Estimated by a model fitted to DFT

Q: What does surrogate DFT-HSE06 give for a pair made of calcium incorporated on the silicon sublattice and a silicon-site vacancy in alpha-quartz SiO2 [P3_221]?
A: The binding energy (positive if they attract) (Ca_Si(-2) + v_Si(-1) → Ca_Si–v_Si(-3)) is 1.75 eV.

Q: What does ML-predicted DFT-HSE06 give for a pair made of potassium incorporated on the germanium sublattice and zirconium incorporated on the germanium sublattice in argutite (GeO2) (remark: shallow levels aren't counted)?
A: The transition level above valence band (+1/0) is 0.78 eV.

Q: What does ML-estimated DFT-HSE06 give for a pair made of barium incorporated on the tin sublattice and carbon incorporated on the oxygen sublattice in alpha-SnO?
A: The binding energy (positive if they attract) (Ba_Sn(0) + C_O(0) + 2 h⁺ → Ba_Sn–C_O(+2)) is 0.66 eV.

Q: What does ML-predicted DFT-HSE06 give for diffusion of the Ba_Al-V_Al complex in corundum Al2O3 [R-3c] (4- charge state)?
A: The migration barrier is 2.88 eV.

Task: estimate the estimated DFT-HSE06 result for a pair made of a nitrogen-site vacancy and an oxygen interstitial defect in beta-Si3N4 (remark: shallow levels aren't counted).
Answer: transition level above valence band (+2/+1) 0.18 eV

Task: estimate the ML-predicted DFT-r2SCAN result for interstitial platinum diffusion in zinc blende ZnS [F-43m] (neutral charge state).
Answer: migration barrier 0.83 eV

Task: estimate the surrogate DFT-HSE06 result for Nb on Mo's site next to interstitial F in 2H-MoS2 [P63/mmc].
Answer: binding energy (positive if they attract) (Nb_Mo(-1) + F_i(-1) + h⁺ → Nb_Mo–F_i(-1)) 0.02 eV

Task: estimate the ML-predicted DFT-r2SCAN result for Co migration by the interstitial mechanism in SiC [P63mc] (4H, charge +1).
Answer: migration barrier 2.21 eV

Q: What does ML-estimated DFT-HSE06 give for a pair made of a nitrogen substitutional and a manganese interstitial defect in Si?
A: The binding energy (positive if they attract) (N_Si(-1) + Mn_i(+1) → N_Si–Mn_i(0)) is 2.25 eV.

Task: estimate the ML-predicted DFT-HSE06 result for a pair made of carbon incorporated on the tellurium sublattice and chlorine incorporated on the tellurium sublattice in ZnTe (remark: shallow levels aren't counted).
Answer: transition level above valence band (+1/-1) 0.11 eV

Task: estimate the ML-DFT-HSE06 result for Fe on Al's site next to interstitial Na in rhombohedral LaAlO3 [R-3c] (remark: shallow levels aren't counted).
Answer: transition level above valence band (+2/+1) 0.74 eV

Task: estimate the surrogate DFT-r2SCAN result for interstitial titanium diffusion in wurtzite BeO [P6_3mc] (1+ charge state).
Answer: migration barrier 1.5 eV